formula & functional & remark & work of interfacial separation [J/m²] \\
\hline
rhombohedral NaYS2(10-14)/monoclinic PbTi3O7(001) interface & ML-r2SCAN+rVV10 & this method failed a lab check & 1.16 \\